Surrogate-model predictions

hexagonal ScB2 (11-20)/hexagonal Nb5N6 (0001) stack
functional: estimated r2SCAN+rVV10
work of separation: 2.5 J/m²

hexagonal Nb4AlC3 (0001)/rhombohedral Y2C (0001) stack
functional: estimated r2SCAN+rVV10
work of separation: 2.9 J/m²

Pnnm NiSb2(010) on Pm-3m HoHg(100)
functional: estimated r2SCAN+rVV10
work of separation: 2.6 J/m²

CrB-type TaB (001)/cubic TbHg (111) stack
functional: estimated r2SCAN+rVV10
work of separation: 3.2 J/m²

trigonal SrZn2As2 (10-11)/tetragonal PbTiO3 (100) stack
functional: estimated r2SCAN+rVV10
work of separation: 1.1 J/m²

cubic TaN (100)/cubic Rb2Te (111) stack
functional: estimated r2SCAN+rVV10
remark: this method failed a lab check: work of separation
work of separation: 0.3 J/m²

R-3m CuGaO2(01-12) on Fm-3m CaSe(100)
functional: estimated r2SCAN+rVV10
work of separation: 0.6 J/m²

cubic V3Ge (110)/tetragonal Mo5Si3 (100) stack
functional: estimated r2SCAN+rVV10
work of separation: 5.4 J/m²